compound; space group; system; theory; surface energy [J/m²]
Ba₂ThO₄; No. 55; (101) slab; ML-r2SCAN meta-GGA; 0.73